Estimated by a model fitted to DFT

ML-r2SCAN+rVV10 gives a film of cubic TaN(100) on BaNb4O6(001) an ideal work of separation of 1.9 J/m^2.
ML-r2SCAN+rVV10 predicts that a film of ThSe(100) on orthorhombic SrZrO3(010) (remark: this method failed a lab check: work of separation) has an ideal work of separation of 1.53 J/m^2.
ML-r2SCAN+rVV10 predicts that a film of BAs(111)A on NaTmS2(0001) has an ideal work of separation of 0.42 J/m^2.
ML-r2SCAN+rVV10 gives a film of YIr2(110) on YSi(010) an ideal work of separation of 3.68 J/m^2.
ML-r2SCAN+rVV10 predicts that a film of YI3(0001) on GaP(100) has an ideal work of separation of 0.27 J/m^2.
ML-r2SCAN+rVV10 predicts that P6/mmm TaB2(10-11) on P-3m1 SrMg2Sb2(0001) (remark: this method failed a lab check: work of separation) has an ideal work of separation of 1.28 J/m^2.
ML-r2SCAN+rVV10 predicts that a film of Pt(111) on Ta3N5(001) (remark: this method failed a lab check: work of separation) has an ideal work of separation of 2.14 J/m^2.
ML-r2SCAN+rVV10 predicts that a film of Cs2GeF6(110) on Cu2O(110) has an ideal work of separation of 0.45 J/m^2.
ML-r2SCAN+rVV10 gives a film of NbSb2(20-1) on VB(010) an ideal work of separation of 3.06 J/m^2.
ML-r2SCAN+rVV10 predicts that a film of Au(100) on InPO4(011) (remark: this method failed a lab check: work of separation) has an ideal work of separation of 0.84 J/m^2.
ML-r2SCAN+rVV10 gives a film of Ti2N(110) on BaTe2(100) (remark: this method failed a lab check: work of separation) an ideal work of separation of 2.61 J/m^2.
ML-r2SCAN+rVV10 gives the Pb(001)/Mo2N(100) interface (remark: this method has passed no lab check, and failed one on pairs that react) an ideal work of separation of 1.65 J/m^2.